Predictions of a model fitted to DFT for possibly hypothetical materials (not simulated directly):

[ML-r2SCAN and r2SCAN+rVV10] Y2BaSe4 (#62): static dielectric constant κ = 14.3
[ML-r2SCAN and r2SCAN+rVV10] Be2Ge3Sb3Te8 (#148): static dielectric constant κ = 51.7
[ML-r2SCAN+U and HSE06] VFeO3 (#166): static dielectric constant κ = 19.4
[ML-r2SCAN] Pt2SrS4 (#11): static dielectric constant κ = 15.6
[ML-r2SCAN and HSE06] MgNH2F (#33): static dielectric constant κ = 5.41
[ML-r2SCAN] Mg4B6O12Se (#217): static dielectric constant κ = 7.3
[ML-r2SCAN] Al2CuLiS4 (#121): static dielectric constant κ = 7.2
[ML-r2SCAN+U and HSE06] SnH2CPO6 (C2/m): static dielectric constant κ = 10.1